Nb3Al2B20 [R3m, #160] by ML-r2SCAN → orientation-averaged linear expansion coefficient α(300 K) 5 ppm/K